# Approximate values from a learned model for materials that may not exist (not first-principles results)

| Crystal | Space group | Case | Theory | Remark | Result |
|---|---|---|---|---|---|
| Be2TeSe | R3m | neutral Se vacancy, Se-rich | ML-r²SCAN+rVV10 | - | energy of formation 5.11 eV |
| NaI·H2O | Cmcm, no. 63 | Vac_H migration, ion charge: 1, path: the easiest | ML-HSE06 on a learned potential's paths | - | activation barrier for hopping 0.29 eV |
| Fe2PdAg | Pmma | - | ML-r2SCAN | - | enthalpy of formation 0.02 eV atom⁻¹ |
| Ho4CP2 | Cmm2, no. 35 | - | ML-r2SCAN | - | bulk modulus B0 90 GPa |
| HgBeTe2 | I-42d, no. 122 | La dopant on a Hg site | ML-HSE06 | further charges may be stable | (+/0) charge transition level above the VBM 1.57 eV |
| a-YGeOxNy (Y:Ge = 62:38, O:N = 58:42) | - | - | ML-r²SCAN+rVV10 | a learned potential made the glass | gravimetric density 5.09 g/cm3 |
| a-In0.27Ge0.14Te0.59 | - | - | ML-r²SCAN+rVV10 | a learned potential made the glass | modulus of elasticity 26.2 GPa |
| Sr3Te2Br2 | I213 | - | ML-HSE06 | - | predicted E_gap 3.40 eV |
| Ca4ZnAl2Si3O14 | P1 | - | ML-HSE06 | - | electronic dielectric constant 2.75 |
| C15H14BrNO4 | P1, no. 1 | - | ML-r2SCAN | without LO-TO splitting | highest optical phonon frequency at Γ 3185 cm⁻¹ |
| GaN(0001) contacted by IrGa | - | - | ML-r²SCAN with HSE06 band edges | this method failed a lab check | Schottky barrier to the conduction band 0.99 eV |
| Ba2Pd2Sn | C2/c, no. 15 | Sn_Pd + Pd_Sn antisite pair, charge: 0 | ML-r2SCAN | - | defect formation energy E_form of a closely spaced antisite pair 1.12 eV |
| amorphous B70P24Bi6 oxide | - | - | ML-r²SCAN+rVV10 | a learned potential made the glass | gravimetric density 2.55 g/cm3 |
| amorphous SiO2/HfO2 with a mixed-oxide dipole layer (50% Nb, 50% In) | - | - | ML-r2SCAN | a learned potential made the glass; this method failed a lab check; the HfO2 is largely crystalline | ΔVt -0.137 V |
| Li3MgUZnGa3 (01-12) | R3m, no. 160 | - | ML-r2SCAN | - | γ_surf 0.99 J m-2 |
| amorphous Ge31S40Sb29 | - | - | ML-r²SCAN+rVV10 | a learned potential made the glass | modulus of elasticity 30.4 GPa |
| Cu2Mg3S4 | P4_2/nmc, no. 137 | - | ML-r²SCAN+rVV10 | - | mean linear CTE at room temperature 11.8 10⁻⁶/K |
| MnFeTi2O6 | P1 | - | ML-HSE06, on the structure from r²SCAN+U | - | electronic contribution to the relative permittivity at the HSE06 level 5.15 |
| NbN(100)/ML ZrS3 | - | - | ML-r²SCAN+rVV10 with HSE06 band edges | this method failed a lab check | Schottky barrier to the conduction band 0.16 eV |
| Ac2TiO5 | Cmc2_1, no. 36 | - | ML-HSE06 | - | electronic dielectric constant 3.65 |
| calcium carbodiimide | I-4m2, no. 119 | Li at an interstitial site | an ML model of the study of a defect (r²SCAN, against HSE06's band edges) | further charges may be stable | defect formation energy at mid-gap under the most favorable growth conditions 0.45 eV |
| V5Se8 | R3m | (0001) surface | ML-RPBE | - | OOH adsorption energy using the revised PBE functional of Hammer, Hansen and Nørskov 2.31 eV |
| a-Si0.61Ba0.39O1.61 | - | - | ML-r²SCAN+rVV10 | a learned potential made the glass | gravimetric density 3.85 g/cm3 |
| Ag3Lu2TiO6 | P6_3/mcm, no. 193 | - | ML-r²SCAN+U | - | bulk modulus B0 131 GPa |